Estimates, from a fitted model

compound | ML-estimated elastic stiffness c_12 [GPa]
YSn is 34
Cu0.7Ni0.3 is 130
Mg0.9Mn0.1O is 100
LaEu3AlFe3O12 is 120
Cd2Sn (No. 225) is 37
Zn0.95Hg0.05S (No. 216) is 64
Rb2AgBiCl6 is 21
Co7Au (No. 225) is 150